# Output of a DFT surrogate

When Na2ZnCl4 (Pnma) is calculated with ML-r2SCAN+rVV10, the estimated least direct gap slope with log volume is -1.06 eV.